Surrogate-model predictions

With ML-r2SCAN+rVV10, we obtain for Cu(111) on TiSi2(111) (C54 structure) (remark: this method has passed no lab check, and failed one on pairs that react) a work of separation W_sep of 2.81 J/m2. Calculations on P63/mmc Tm(10-10) on P63/mmc Ti2AlC(0001) with ML-r2SCAN+rVV10 yield a work of separation W_sep of 3.01 J/m2. Calculations on 4H SiC(11-20) covered by orthorhombic AlGaN2(100) [wurtzite (11-20)] with ML-r2SCAN+rVV10 yield a work of separation W_sep of 4.7 J/m2. With ML-r2SCAN+rVV10, we obtain for Pnma CaMnO3(010) on C2/c BiVO4(010) a work of separation W_sep of 1.76 J/m2. With ML-r2SCAN+rVV10, we obtain for a Ga(010) coating on TiO2(001) (brookite structure) (remark: this method failed a lab check: a work of adhesion's change between two substrates) a work of separation W_sep of 0.75 J/m2. With ML-r2SCAN+rVV10, we obtain for L12 ScRh3(111) covered by CsCl-type YbPd(110) a work of separation W_sep of 2.92 J/m2. Calculations on P-6m2 WC(11-20) on Pm-3m TbMg(110) with ML-r2SCAN+rVV10 yield a work of separation W_sep of 3.18 J/m2. With ML-r2SCAN+rVV10, we obtain for hexagonal MnSb(10-10) covered by hexagonal Ru(0001) a work of separation W_sep of 2.95 J/m2. Calculations on Fm-3m Pt(100) on P63/mmc CuS(0001) with ML-r2SCAN+rVV10 yield a work of separation W_sep of 2.63 J/m2. With ML-r2SCAN+rVV10, we obtain for rhombohedral MgTiO3(0001) covered by paraelectric BaAl2O4(0001) a work of separation W_sep of 3.2 J/m2. Calculations on monoclinic ZrO2(11-1) covered by tetragonal TaTe4(100) with ML-r2SCAN+rVV10 (remark: this method failed a lab check: work of separation) yield a work of separation W_sep of 0.41 J/m2. Calculations on cubic CeO2(110) covered by hexagonal Hf5Si3(10-10) with ML-r2SCAN+rVV10 (remark: this method failed a lab check: work of separation) yield a work of separation W_sep of 3.54 J/m2. With ML-r2SCAN+rVV10, we obtain for rhombohedral Ba2BiSbO6(10-14) covered by half-Heusler ZrCoBi(110) a work of separation W_sep of 2.08 J/m2. With ML-r2SCAN+rVV10, we obtain for cubic ZrRu(110) covered by trigonal SiTe2(01-11) a work of separation W_sep of 2.67 J/m2. Calculations on fcc Ag(111) covered by cubic Nb3Al2C(110) with ML-r2SCAN+rVV10 yield a work of separation W_sep of 2.58 J/m2. Calculations on β′-NbRu(101) covered by hcp Os(10-10) with ML-r2SCAN+rVV10 yield a work of separation W_sep of 5.87 J/m2. With ML-r2SCAN+rVV10, we obtain for cubic LaCd(100) covered by trigonal TiTe2(0001) a work of separation W_sep of 1.88 J/m2. Calculations on trigonal Sb2Te(0001) covered by L10 NbIr(101) with ML-r2SCAN+rVV10 yield a work of separation W_sep of 1.79 J/m2. With ML-r2SCAN+rVV10, we obtain for defect chalcopyrite ZnIn2Se4(100) covered by cubic KMnF3(100) a work of separation W_sep of 0.3 J/m2. With ML-r2SCAN+rVV10, we obtain for a CuZn(110) coating on LiCl(001) (rock salt type) (remark: this method failed a lab check: a work of adhesion's change between two substrates) a work of separation W_sep of 0.32 J/m2. Calculations on hexagonal WC(11-20) covered by cubic LaSn3(110) with ML-r2SCAN+rVV10 yield a work of separation W_sep of 2.54 J/m2. Calculations on Zr(0001) on LaGaO3(010) (orthorhombic perovskite structure) with ML-r2SCAN+rVV10 (remark: this method failed a lab check: a work of adhesion's change between two substrates) yield a work of separation W_sep of 3.82 J/m2. With ML-r2SCAN+rVV10, we obtain for Fm-3m ZrN(100) on Fd-3m LiGa(100) a work of separation W_sep of 1.48 J/m2. Calculations on tetragonal Sr4As2O(001) covered by B2 ErMg(110) with ML-r2SCAN+rVV10 (remark: this method failed a lab check: work of separation) yield a work of separation W_sep of 0.9 J/m2. With ML-r2SCAN+rVV10, we obtain for fcc Al(110) covered by bcc Mo(111) a work of separation W_sep of 4.46 J/m2. Calculations on tetragonal NbP(001) covered by hexagonal TiB2(10-12) with ML-r2SCAN+rVV10 yield a work of separation W_sep of 3.94 J/m2. With ML-r2SCAN+rVV10, we obtain for Pm-3m SrTl(100) on Cmcm BaPd(010) a work of separation W_sep of 1.16 J/m2. Calculations on cubic V3Ge(110) covered by AuCu3-type TmIn3(100) with ML-r2SCAN+rVV10 yield a work of separation W_sep of 3.47 J/m2. With ML-r2SCAN+rVV10, we obtain for tetragonal CuBSe2(110) covered by hexagonal BaAg5(10-10) (remark: this method failed a lab check: work of separation) a work of separation W_sep of 0.97 J/m2. With ML-r2SCAN+rVV10, we obtain for Pmmn Cu3Al(100) on P-3m1 Co2AlSi2(11-20) a work of separation W_sep of 3.01 J/m2. With ML-r2SCAN+rVV10, we obtain for trigonal BaMg2P2(0001) covered by β-PbF2(111) a work of separation W_sep of 1.45 J/m2. With ML-r2SCAN+rVV10, we obtain for Pm-3m HoMg(110) on Pm-3m CsPbF3(110) (remark: this method failed a lab check: work of separation) a work of separation W_sep of 1.99 J/m2.